Li5IrPr (P4/mmm) was studied in ML-r2SCAN, where its lightness in the CIE L*a*b* color space equals 79.3.

Mg9La2Pd (P4/mmm) was studied in ML-r2SCAN, where its lightness in the CIE L*a*b* color space equals 85.3.

Ba5GaAt4 (I4/m) was studied in ML-r2SCAN+rVV10, where its lightness in the CIE L*a*b* color space equals 54.4.

Ba5AuZn4 (P4/mmm) was studied in ML-r2SCAN, where its lightness in the CIE L*a*b* color space equals 79.7.

Within ML-r2SCAN, GaGe4 (Ccce) is found to have a lightness in the CIE L*a*b* color space of 80.3.

Within ML-r2SCAN, Mn2Ni3P (P63/mmc) is found to have a lightness in the CIE L*a*b* color space of 79.0.

Within ML-r2SCAN, Y3PuSc3InSnS3 (P4mm) is found to have a lightness in the CIE L*a*b* color space of 72.5.

Ni2TiSr (P4/mmm) was studied in ML-r2SCAN, where its lightness in the CIE L*a*b* color space equals 76.6.